amorphous 83.1SnO2·9.3Nb2O5·7.7ZnO
functional: ML-r²SCAN
remark: a learned potential made the glass
DC dielectric constant: 15.8

amorphous 78.8TiO2·15.8Nb2O5·5.5Ta2O5
functional: ML-r²SCAN
remark: a learned potential made the glass
DC dielectric constant: 28.6

amorphous Si0.93Zr0.07O1.66N0.226
functional: ML-r²SCAN
remark: a learned potential made the glass
DC dielectric constant: 4.82

amorphous 55.1HfO2·26.1Y2O3·18.8Al2O3
functional: ML-r²SCAN
remark: a learned potential made the glass
DC dielectric constant: 16.7